Learned estimates of DFT results for possibly hypothetical materials (not calculations):

Crystal & Space group & Functional & Result \\
\hline
HgGa2Se4 & I-4 & ML-r2SCAN+rVV10 & highest longitudinal phonon frequency at gamma 271 cm-1 \\
NiFe4TaLiRb2O11 & P-1 & ML-r2SCAN+U & largest atomic moment 3.79 μB \\
RuBa4O6 & R-3c & ML-r2SCAN & largest spin moment within a sphere 1.18 μB \\
AcAgS2O8 & P-1 & ML-r2SCAN & distance to the next valence band 0.091 eV \\